ML-r2SCAN with HSE06 band edges predicts that β-Ga2O3(-201) with an Ag3Sn overlayer (remark: this method failed a lab check) has an n-type SBH of 0.72 eV.
ML-HSE06 with spin-orbit coupling gives In2 Ir3 S5 Ta3 Te2 (space group P-6m2, No. 187) an estimated electronic band gap of 0.00 eV.
ML-DFT-r2SCAN gives the (021) surface of Fe2CoB (space group Pnma) a WF of 4.41 eV.
ML-HSE06 + spin-orbit coupling predicts that the GaSb0.375As0.625/Al0.9375In0.0625As heterojunction, coherently strained to (001)-oriented GaAs0.9375Sb0.0625 (remark: this method failed a lab check) has a valence band offset (first layer relative to the second layer) of 1.06 eV.
ML-r2SCAN+rVV10 with HSE06 band edges gives N at the Te position in potassium holmium telluride (KHoTe2) (space group Fd-3m, No. 227) (in the growth limit that most favours this defect) (remark: further charges may be stable) a formation energy with the Fermi level at midgap of 1.27 eV.
ML-r2SCAN+rVV10 with HSE06 band edges gives Im-3m W(110) on P63/mmc LaSeF(10-14), fit 3 (remark: this method failed a lab check) an n-type SBH of 0.23 eV.
ML-r2SCAN+rVV10 gives ordered Ba0.5Sr0.5S8 (space group Cmcm, No. 63) a conduction-band effective mass of 1.62 m₀.
ML-r2SCAN+rVV10 with HSE06 band edges predicts that P63/mmc MoTe2(0001) with a P212121 KAs(001) overlayer has a valence band offset (film relative to the substrate) of 0.88 eV.
ML-r2SCAN+rVV10 with HSE06 band edges predicts that an Os(0001) coating on berlinite-structured AlPO4(10−12) has an n-type SBH of 3.07 eV.
an ML model of a dielectric-dependent hybrid + spin-orbit coupling predicts that the LaSc0.5Ga0.5O3/PbTi0.75Hf0.25O3 heterojunction, coherently strained to (001)-oriented GdScO3 (remark: this method failed a lab check) has a valence band offset (first layer relative to the second layer) of -1.05 eV.
ML-r2SCAN+rVV10 with HSE06 band edges predicts that R-3m NaLuS2(10-14) with a Cmcm InVO4(011) overlayer, fit 2 has a valence band offset (film relative to the substrate) of -2.40 eV.
ML-r2SCAN+rVV10 gives U and Ni on each other's sites in thallium nickel uranium sulfide (Tl2Ni2US4) (space group C2/m, No. 12) (charge: 0) an energy required to interchange two atoms on nearby lattice sites of 2.55 eV.
ML-DFT-r2SCAN gives PrAgCd (space group P-62m) a plasma energy of 3.43 eV.
ML-r2SCAN+rVV10 gives YBrCl2 (space group C2/m) a ΔE_f of -2.49 eV/atom.
ML-DFT-r2SCAN predicts that H2 In1 O3 P1 (space group Pbcn, No. 60) (remark: without LO-TO splitting) has a highest-frequency Γ mode without LO–TO splitting of 2849 cm⁻¹.
ML-DFT-r2SCAN predicts that niobium yttrium boride (Nb3Y3B8) (space group Pmm2, No. 25) has a shear modulus of 150 GPa.
ML-r2SCAN+rVV10 with HSE06 band edges predicts that I-42d ZnSnAs2(100) with a F-43m CdTe(110) overlayer has a valence band offset (film relative to the substrate) of -0.38 eV.
ML-DFT-r2SCAN gives Ti5Si (space group Fd-3m) a bulk resistivity at room temperature of 158 micro-ohm cm.
ML-DFT-r2SCAN gives a (10-10) slab of vanadium niobium gold carbide (V2NbAu2C2) (space group P63/mmc, No. 194) a WF of 4.42 eV.
ML-DFT-r2SCAN gives a dilute Ba solute in Ir (space group Fm-3m) an enthalpy of dissolution of the solute from its elemental form of 5.51 eV.
ML-DFT-r2SCAN predicts that glassy Ge0.52Y0.26Al0.22O1.76 (remark: a learned potential made the glass) has an estimated E_g (with band tails) of 3.87 eV.
ML-DFT-r2SCAN gives Ti2Rh3Sn2 intermetallic (space group R3m, No. 160) a bulk elastic modulus of 170 GPa.
ML-DFT-r2SCAN gives SrY2Au intermetallic (space group Cmcm, No. 63) a ΔE_f of -0.42 eV/atom.
ML-DFT-r2SCAN predicts that Ag1 As1 C2 Mn4 (space group P-6m2, No. 187) has a ΔE_f of -0.03 eV/atom.